# Values estimated by a neural network for real and hypothetical materials (not first-principles results)

the WLi2Se4 bilayer was studied in ML-r²SCAN+rVV10 (remark: this method failed a lab check), where its interlayer separation energy equals 0.212 J/m².
Within ML-DFT (r2SCAN), a neutral vacancy on the Ag sublattice (V(Ag)) in Pd12Pt5Ag intermetallic (space group C2/m) (μ_Ag at the Ag-rich limit) is found to have a formation enthalpy of 1.17 eV.
Within ML-DFT (r2SCAN), InP3 on Ga2AsSb (001) is found to have an interfacial energy of 0.66 J/m².
Within ML-r²SCAN+rVV10, amorphous indium-antimony-selenium (15 at.% In, 20 at.% Sb and 65 at.% Se) (remark: a learned potential made the glass) is found to have an E_form of -0.27 eV per atom.
Within ML-DFT (r2SCAN), amorphous Si24.3Ti8Ta4O42.1N21.7 (remark: a learned potential made the glass) is found to have an E_form of -2.22 eV per atom.
Ge3 P1 Rh4 Sr2 (space group C2/c) was studied in ML-DFT (r2SCAN), where its estimated bandgap energy equals 0.00 eV.
Within ML-DFT (r2SCAN), amorphous Sr57Si43 oxynitride with 40% N (remark: a learned potential made the glass) is found to have an E_form of -2.32 eV per atom.
Within ML-DFT (r2SCAN), the (011) face of tin platinum oxide (SnPt3O4) (space group Cmmm) is found to have a work function Φ of 5.39 eV.
Within ML-r²SCAN+rVV10, the (110) surface of LiP (space group P4/mmm) is found to have a work function Φ of 3.49 eV.
Within ML-DFT (r2SCAN), calcium tantalum oxide (CaTa2O4) (space group P-6m2) is found to have an optical dielectric constant calculated with r2SCAN of 7.90.
Im-3m V (110)/P6_3/mmc InSe (0001), lattice match 2 was studied in ML-r²SCAN+rVV10 with HSE06 band edges (remark: this method failed a lab check), where its ΦBn equals 0.59 eV.
Within ML-hybrid DFT (HSE06), SmTaO4 (space group I4/mmm) is found to have a static dielectric constant ε0 of 23.1.
yttrium hafnium nitride (Y3HfN4) (space group Pm-3m) was studied in ML-DFT-PBEsol, where its electron-phonon resistivity at 300 K equals 15.0 micro-ohm cm.
AlGaN (Al fraction 0.9375)/In0.1875Al0.3125Ga0.5N on a (0001) In0.125Ga0.875N substrate was studied in ML-HSE06 + spin-orbit coupling (remark: this method failed a lab check), where its conduction band offset (second layer relative to the first layer) equals -1.27 eV.
Co3 Cr3 Ge1 Pt2 (space group P-62m) was studied in ML-DFT (r2SCAN), where its estimated bandgap energy equals 0.00 eV.
Within ML-DFT (r2SCAN), Al2 Cu2 Fe1 Mn2 Pt1 (space group P-4m2) is found to have a modulus of elasticity in shear of 59 GPa.
Within ML-r²SCAN+U, magnesium cadmium chromium oxide (MgCdCr4O8) (space group F-43m) is found to have a mh* of 5.7 m_0.
amorphous Al25.5Ta8.9Sr6.1O45.9N13.7 was studied in ML-DFT (r2SCAN) (remark: a learned potential made the glass), where its E_form equals -2.64 eV per atom.
Within ML-r²SCAN with HSE06 band edges, LaZn5 on 3C-SiC(110) (remark: this method failed a lab check) is found to have a ΦBn of 0.68 eV.
Co on Mg's site in CaMg2N2 (space group P-3m1) was studied in ML-hybrid DFT (HSE06) (remark: further charges may be stable), where its (1−/0) level relative to the valence band maximum equals 2.57 eV.
R-3m Al4C3 (0001) grown on R-3m KSmS2 (10-14) was studied in ML-r²SCAN+rVV10 (remark: this method failed a lab check), where its work of interfacial separation equals 0.63 J/m².
Within ML-r²SCAN with hybrid band edges, a-Al0.9Tm0.1O1.5 in contact with 4H-SiC (remark: a learned potential made the glass; this method failed a lab check; 4f levels left out) is found to have an electron barrier height of 0.94 eV.
Within ML-HSE06 + spin-orbit coupling, In0.8125Ga0.1875As0.875Sb0.125/AlGaSb (Al fraction 0.25) on a (001) In0.125Al0.875As substrate (remark: this method failed a lab check) is found to have a conduction band offset (second layer relative to the first layer) of 0.79 eV.
Cl6 Mg4 Se1 (space group Cm) was studied in ML-hybrid DFT (HSE06), where its estimated bandgap energy equals 5.14 eV.